Throughout this document, values are a machine-learned model's estimates of what the named functional would produce, not calculations or measurements. Some random noise has been added.

Next is a defect pair of O-site C and Y-site C (C_O–C_Y) in cubic Y2O3, where estimated HSE06 puts the pairing energy for neutral pair from neutral constituents (> 0 is attractive) at 6.4 eV.
Going by estimated HSE06, the pair binding energy for neutral pair from neutral constituents (positive = bound) for interstitial boron paired with zinc-site sodium (B(i)–Na(Zn)) in zinc blende ZnSe should be 2.3 eV.
For a complex of Pd on the B site and interstitial B in h-BN, estimated HSE06 gives the association energy (energy cost of separating the pair) for neutral defects as about 7.85 eV.
Result for the Cr_i-Sc_i complex in zinc telluride (ZnTe), estimated HSE06 level, pair binding energy (positive = bound) for neutral defects: 0.81 eV.
We report the estimated HSE06 complex binding energy (positive = bound) for neutral pair from neutral constituents for the Sr_{Si}-V_{Si} complex in β-silicon nitride as about 5.0 eV.
The binding energy (drop in energy from two distant neutral defects to one neutral pair) that estimated HSE06 assigns to one silicon atom in place of a host Se atom directly beside one silver atom in place of a host Mo atom in ML molybdenum diselenide is 1.5 eV.
Next is a pair made of a Be-on-B substitution and a Li interstitial in h-BN, where estimated HSE06 puts the binding energy (positive if they attract) (between neutral defects) at about 5.0 eV.
Result for a B substitutional on Y neighboring a B interstitial in cubic yttrium(III) oxide (Ia-3), estimated HSE06 level, E_bind for neutral defects (positive = bound): about 3.6 eV.
With the estimated HSE06 functional, the E_bind (energy cost of separating the pair) for neutral defects for a v_Zn-Fe_Zn pair in GaInO4Zn (P2/m, monoclinic, ordered alloy) works out to 3.37 eV.
The estimated HSE06 pairing energy (> 0 is attractive) for neutral pair from neutral constituents for the complex formed by a N interstitial defect and a Se-for-O substitution in antiferrodistortive TiSrO₃ is -0.2 eV.
